formula, space group, method, room-temperature resistivity [μΩ cm]
CaCu16NiTe3S9, #11, ML-DFT (r2SCAN), 106
TiOs, #221, ML-PBEsol with spin–orbit coupling, 5.0
La7Ag3, I4/m, ML-DFT (r2SCAN), 196
Sn4As3Se, #139, ML-DFT (r2SCAN), 17.8
LaScNi2Al2, #164, ML-DFT (r2SCAN), 41.5
InPd2V, #225, ML-DFT-PBEsol, 96
Sr12RhAu6, #148, ML-DFT (r2SCAN), 80
ordered Al1.75In0.25Sn, #227, ML-DFT (r2SCAN), 15.2